A fitted model's guesses for possibly hypothetical materials (not calculations).

Calculations on the yttrium indium sulfide YInS3 [Cmc21] with ML-r2SCAN+rVV10 and r2SCAN yield a largest energy harvesting figure of merit e31,f²/ε of 0.90 GPa.
Calculations on the hafnium iron bismuth antimonide HfFe8Bi2Sb [C2/m] with ML-DFT-r2SCAN yield a density of states at the Fermi energy of 0.549 per eV per atom.
With ML-r2SCAN+rVV10, we obtain for Tl2ScSbSe4 [P21] a Debye-averaged speed of sound of 1.82 km s⁻¹.
With ML-DFT-r2SCAN, we obtain for Br2Ir3PdGe4 [P-4m2] an imaginary dielectric function ε2 (interband only) at 0.75 eV of 15.5.